Estimated by a model fitted to DFT

Task: estimate the estimated r2SCAN+rVV10 result for ReB2(10−10) (rhenium diboride type) with a Na(110) overlayer (remark: this method has passed no lab check, and failed one on pairs that react).
Answer: work of interfacial separation per unit area 1.99 J/m²

Task: estimate the estimated r2SCAN+rVV10 result for the Rh(111)/LaBr3(10-10) interface (remark: this method failed a lab check: work of separation).
Answer: interface separation energy 0.54 J/m²

Q: What does estimated r2SCAN+rVV10 give for the YSi(010)/ZrS2(0001) interface (remark: this method failed a lab check: work of separation)?
A: The interface separation energy is 1.68 J/m².

Task: estimate the estimated r2SCAN+rVV10 result for Fm-3m Rb2Se(110) on Pnma NdRhO3(001).
Answer: interface separation energy 1.12 J/m²

Q: What does estimated r2SCAN+rVV10 give for P213 CoSi(111) on P6/mmm LaZn5(10-10)?
A: The interface separation energy is 3.09 J/m².

Q: What does estimated r2SCAN+rVV10 give for the Ru5Si3(100)/Al(111) interface?
A: The interface separation energy is 4.11 J/m².

Task: estimate the estimated r2SCAN+rVV10 result for the V2AlC(0001)/V3B2(100) interface.
Answer: interface separation energy 5.29 J/m²

Q: What does estimated r2SCAN+rVV10 give for the NbTe2(20-1)/Pd(110) interface?
A: The interface separation energy is 1.86 J/m².

Task: estimate the estimated r2SCAN+rVV10 result for the YPt3(110)/AgCl(110) interface (remark: this method failed a lab check: work of separation).
Answer: interface separation energy 2.4 J/m²

Task: estimate the estimated r2SCAN+rVV10 result for the CaPtF6(01-12)/cubic ZrO2(110) interface.
Answer: interface separation energy 0.8 J/m²

Task: estimate the estimated r2SCAN+rVV10 result for the PtSi(011)/tetragonal MoO2(100) interface.
Answer: interface separation energy 1.4 J/m²

Q: What does estimated r2SCAN+rVV10 give for the Rh2P(110)/TiSi2(021) (Cmcm) interface?
A: The interface separation energy is 3.03 J/m².

Task: estimate the estimated r2SCAN+rVV10 result for LaInO3(010) (orthorhombic perovskite type) with a TiAl(101) overlayer (remark: this method failed a lab check: a work of adhesion's change between two substrates).
Answer: work of interfacial separation per unit area 3.27 J/m²

Task: estimate the estimated r2SCAN+rVV10 result for the FeB(110)/NdSe(100) interface.
Answer: interface separation energy 2.05 J/m²

Q: What does estimated r2SCAN+rVV10 give for the Ti3Al(20-21)/Hf(0001) interface?
A: The interface separation energy is 4.07 J/m².

Q: What does estimated r2SCAN+rVV10 give for W5Si3(101) (W5Si3 type) with an Y(0001) overlayer (remark: this method has passed no lab check, and failed one on pairs that react)?
A: The work of interfacial separation per unit area is 3.55 J/m².